Ga3Rb3N4O10 in Fmmm; ML-HSE; estimated lowest direct bandgap 4.10 eV
YbHg(100)/niobium arsenide (103) junction; ML-r²SCAN+rVV10; contact potential -1.78 eV
CaRh2Mg2 in P4/nmm; ML-r²SCAN; solar energy absorption of an opaque layer 38.0 %
C16H19O2Sb in P-1; ML-r²SCAN+rVV10; volume per atom 9.39 Å³/atom
Au4InY2Ca in P-3m1; ML-r²SCAN; highest plasma frequency ωp in any direction 4.49 eV
interface between titanium nitride (001) and potassium tantalate (110) (cubic perovskite structure); ML-r²SCAN+rVV10 (remark: this method failed a lab check); min(W_sep, 2γ_metal) 0.91 J/m2
YVSnMo2O10 in P1, at 300 K; ML-r²SCAN; lattice component of thermal diffusivity 2.36 mm²/s
Ga2Sr3P4(01-15) slab in R-3m, from the bulk band edges; ML-HSE; E_vac − E_CBM 2.34 eV
HfLa2N3 in P-3m1; ML-r²SCAN; imaginary part of the dielectric function at 633 nm 1.8
Mg16Si8Ge3 in R3m; ML-HSE; estimated energy gap including spin-orbit interaction 0.18 eV
MoBiF4 in Pmn21; ML-r²SCAN+U; E(next same-spin CB) − E(lowest CB) 0.29 eV
Au9Pd20Mo2Zn3Nb2 in P3m1; ML-r²SCAN; smallest principal plasma frequency 1.84 eV
ReMn2O15P3 in P-1; ML-r²SCAN; theoretical minimum κL 1.17 W/mK
Ag17Rb2 in Fmmm; ML-r²SCAN+rVV10; mean interband ε″ (800–2500 nm) 28.1
Ce2La2O5Se2 in I4/mmm; ML-r²SCAN; lateral contraction ratio ν 0.315
VNAs4 in Cm; ML-r²SCAN; hydrostatic bulk modulus 40 GPa